Estimates for ideal, clean interfaces

{"formula": "gold(I) iodide (001) grown on Sr3As4 (110)", "xc": "ML-r2SCAN+rVV10", "separation work [J/m^2]": 0.35}
{"formula": "CoGa (110) grown on LaCuO3 (01-12)", "xc": "ML-r2SCAN+rVV10", "separation work [J/m^2]": 3.07}